Rough figures, taken from calculations and perturbed at random.

Evaluating the metastable charge-state transition level (+/0) referenced to the VBM for C on O's site next to Ti on Ga's site in beta-Ga2O3 (C2/m) with approximate r²SCAN gives 2.5 eV.
Our approximate r²SCAN estimate of the metastable charge-state transition level (3+/2+) referenced to the VBM for C on N's site next to Ti on Al's site in wurtzite AlN (P63mc) is about -0.63 eV.
Approximate PBE0 | F on O's site next to Hf on Al's site in theta-Al2O3 (C2/m) | metastable charge-state transition level (+/0) referenced to the VBM | 5.10 eV
Modelling a phosphorus monovacancy in gallium phosphide (remark: v_P can rearrange into a lower defect) with approximate r²SCAN, one finds that the metastable charge-state transition level (0/-) referenced to the VBM is about 1.0 eV.
Method: approximate HSE06; property: metastable charge-state transition level (7+/6+) referenced to the VBM; structure: a carbon dopant on an oxygen site paired with a tantalum dopant on a zirconium site in baddeleyite (zirconia) (remark: the host may rearrange around C_O–Ta_Zr(+7); C_O–Ta_Zr(+7) may not be converged); value: 2.5 eV.
In the approximate HSE06 description of a calcium dopant on an yttrium site paired with a germanium dopant on an yttrium site in cubic yttrium oxide (Ia-3, cubic), the metastable charge-state transition level (0/-) referenced to the VBM is about 3.68 eV.
